{"compound": "amorphous Ga0.8Al0.2O1.5 on SiGe", "method": "ML-r²SCAN with hybrid band edges", "remark": "a learned potential made the glass; this method failed a lab check", "electron tunneling barrier [eV]": 0.0}
{"compound": "a-Ta2Zr2O9/GaN gate stack", "method": "ML-r²SCAN with hybrid band edges", "remark": "a learned potential made the glass; this method failed a lab check", "electron tunneling barrier [eV]": 1.3}
{"compound": "a-Al2Hf2O7/SiGe gate stack", "method": "ML-r²SCAN with hybrid band edges", "remark": "a learned potential made the glass; this method failed a lab check", "electron tunneling barrier [eV]": 2.2}
{"compound": "a-Tm0.8Zr0.2O1.6/InAlAs2 gate stack", "method": "ML-r²SCAN with hybrid band edges", "remark": "a learned potential made the glass; this method failed a lab check; 4f levels left out", "electron tunneling barrier [eV]": 1.8}
{"compound": "a-Sr0.6Be0.4O/4H-SiC gate stack", "method": "ML-r²SCAN with hybrid band edges", "remark": "a learned potential made the glass; this method failed a lab check", "electron tunneling barrier [eV]": 0.0}
{"compound": "amorphous Y0.9Zr0.1O1.55 on monolayer WS2", "method": "ML-r²SCAN with hybrid band edges", "remark": "a learned potential made the glass; this method failed a lab check", "electron tunneling barrier [eV]": 3.1}
{"compound": "a-La0.8Er0.2O1.5/Ga2AsP gate stack", "method": "ML-r²SCAN with hybrid band edges", "remark": "a learned potential made the glass; this method failed a lab check; 4f levels left out", "electron tunneling barrier [eV]": 1.5}
{"compound": "a-Dy0.8Ca0.2O1.4/4H-SiC gate stack", "method": "ML-r²SCAN with hybrid band edges", "remark": "a learned potential made the glass; this method failed a lab check; 4f levels left out", "electron tunneling barrier [eV]": -0.3}
{"compound": "a-Al0.9Ca0.1O1.45/1L MoS2 gate stack", "method": "ML-r²SCAN with hybrid band edges", "remark": "a learned potential made the glass; this method failed a lab check", "electron tunneling barrier [eV]": 2.5}
{"compound": "amorphous Nb0.7Ti0.3O2.35 on GaP", "method": "ML-r²SCAN with hybrid band edges", "remark": "a learned potential made the glass; this method failed a lab check", "electron tunneling barrier [eV]": 0.1}
{"compound": "a-Si0.7Tm0.3O1.85/1L WS2 gate stack", "method": "ML-r²SCAN with hybrid band edges", "remark": "a learned potential made the glass; this method failed a lab check; 4f levels left out", "electron tunneling barrier [eV]": 2.4}
{"compound": "a-Ge0.8Al0.2O1.9/GaN gate stack", "method": "ML-r²SCAN with hybrid band edges", "remark": "a learned potential made the glass; this method failed a lab check", "electron tunneling barrier [eV]": 1.3}